Surrogate-model predictions

Calculations on cubic Al(110) deposited on hexagonal Si3N4(10-10) with estimated r2SCAN+rVV10 (remark: this method failed a lab check: work of separation) yield an interface separation energy of 2.81 J/m^2.
With estimated r2SCAN+rVV10, we obtain for Fm-3m CoSi2(110) on P63/mmc MoS2(0001) (remark: this method failed a lab check: work of separation) an interface separation energy of 0.52 J/m^2.
With estimated r2SCAN+rVV10, we obtain for orthorhombic Fe3Al2Si4(001) deposited on orthorhombic V3B4(112) an interface separation energy of 3.83 J/m^2.
With estimated r2SCAN+rVV10, we obtain for tetragonal TiGa3(112) deposited on hexagonal CrSi2(10-10) (remark: this method failed a lab check: work of separation) an interface separation energy of 3.02 J/m^2.
Calculations on P42/mnm SnO2(100) on F-43m GaP(110) with estimated r2SCAN+rVV10 yield an interface separation energy of 1.31 J/m^2.
With estimated r2SCAN+rVV10, we obtain for rhombohedral Ti2O3(01-12) deposited on cubic ZrB12(110) an interface separation energy of 2.98 J/m^2.
Calculations on rhombohedral NiBr2(0001) deposited on trigonal Nd2O2Se(01-11) with estimated r2SCAN+rVV10 yield an interface separation energy of 0.37 J/m^2.
Calculations on Pm-3m Cu3Au(111) on I4/mmm NbPd3(101) with estimated r2SCAN+rVV10 yield an interface separation energy of 3.55 J/m^2.